Surrogate-model predictions

formula  system  method  remark  result
α-GaN  H_i-W_Ga  ML-predicted HSE06  shallow levels aren't counted  (3+/4+) defect level above the top of the valence band 0.8 eV
wurtzite AlN  Cr_i-Sn_Al  ML-predicted HSE06  shallow levels aren't counted  (2+/3+) defect level above the top of the valence band 1.21 eV